Pb5Hf5O14 [#39] | ML-r2SCAN+U, without spin-orbit coupling, over all directions | CBM effective mass: 0.47 m₀
aluminum [#229], Ti in dilute solid solution | ML-r2SCAN | heat of solution ΔH_sol from the pure element: -1.10 eV
NiIr2Zn [#8] | ML-r2SCAN | ħω_p: 4.41 eV
NaNiF3 [Pnma], (101) surface | ML-r2SCAN+rVV10 | surface energy γ: 0.87 J m-2
Pu3TcO8 [#2], (104) surface plane, from the bulk band edges | ML-HSE06 | IP: 5.93 eV
ZnTe/In0.6875Ga0.3125As0.5625Sb0.4375 heterojunction on a (001) GaSb substrate | ML-HSE06 with spin–orbit coupling (remark: this method failed a lab check) | barrier height for holes going from ZnTe to In0.6875Ga0.3125As0.5625Sb0.4375: -0.43 eV
ZrO2 with an In3Mo overlayer | ML-r2SCAN (remark: a learned potential made the glass) | unrelaxed work of separation: 0.54 J m-2
Sr3FeSi2O8 [#26] | ML-r2SCAN+U | estimated bandgap: 2.99 eV
CaSnO3/K0.5Ag0.5Ta0.25Nb0.75O3 heterojunction on a (001) LaScO3 substrate | an ML model of a dielectric-dependent hybrid with spin–orbit coupling (remark: this method failed a lab check) | barrier height for electrons going from CaSnO3 to K0.5Ag0.5Ta0.25Nb0.75O3: -0.76 eV
Ge0.79Sb0.21 glass | an ML model of a learned potential | density: 5.15 g/cm³
stack of two SnBi2Se4 monolayers | ML-r2SCAN+rVV10 (remark: this method failed a lab check) | work of separation: 0.297 J m-2
ZrSiSe(001)/SnO2(100), lattice match 3 | ML-r2SCAN+rVV10 (remark: this method failed a lab check) | work of separation: 0.33 J m-2